Estimates, from a fitted model

# ML-estimated fundamental band gap [eV]; ML-estimated volume per atom [Å³]; ML-estimated thermal conductivity [W m⁻¹ K⁻¹]
BaDyCoO4 (space group I4/mmm): 1.7, 13.8, 2.42
Ca0.1Cd0.9SiAs2: 1.5, 24, 3.00
Y4Cl3IO4: 5.4, 19.9, 3.63
Ba2.88Sr0.12SnSb2Se8: 1.0, 30, 0.417
Cs5Hg2I4Br5: 3.2, 44, 0.369
Pr0.1Nd0.9Se2 (space group P21/c): 1.0, 25, 1.09
Ca3Ga2P4 (space group C2/c): 1.6, 22, 3.09
Ca2FeSbO6: 2.3, 11.6, 4.18
Cd3As1.5P0.5: 0.15, 25, 1.51
B3Ca10Br3O13: 5.8, 15.8, 2.73
Cu2SnO4 (space group Pbam): 2.0, 11.0, 5.3
Ba5P3H: 1.2, 32, 1.03
Y8V6.8Co0.2Te22: 0.16, 27, 1.05
La1.9Y0.1SeO2: 3.7, 20, 4.81
K0.1Li4.9ScSe4: 2.5, 19.5, 2.17
BiOBr0.74I0.26: 2.0, 22, 0.87
Ge0.04Si0.96Se: 1.6, 25, 3.35
Ba0.95Ce2Ti0.05ZnS5: 2.3, 24, 0.90
CaCu2SnO4: 2.2, 13.9, 4.00
K2Sc3CuSe6: 1.4, 24, 1.53
In1.72Te0.05As0.26S2.95: 2.1, 24, 0.99
Cs2AgBiBr5.17I0.83 (space group Fm-3m): 2.2, 37, 0.315
Cr4Bi2O9: 1.7, 11.8, 3.21
Cs2VCuS3.6Se0.4 (space group Fddd): 1.7, 29, 0.89
Ca2Gd2O5: 5.4, 14.6, 1.91
Cs2BaV4Se14: 1.1, 29, 0.58
CaTa0.98Mo0.02NO2: 2.3, 12.3, 4.04
ErBiAs2O8: 3.7, 13.3, 2.15
RuGe4P4: 1.5, 17.8, 6.9
Ag0.47Cu0.53I (space group F-43m): 2.9, 31, 0.50
H2Se2O3F4: 5.2, 13.3, 1.18
Nd4(SnS4)3: 1.5, 22, 1.14